Surrogate-model predictions

One Ta atom in place of a host Ga atom next to substitutional F on the N site in wurtzite GaN was studied in ML-HSE06 (remark: shallow levels aren't counted), where its +4/+2 level, VBM-referenced equals 1.36 eV.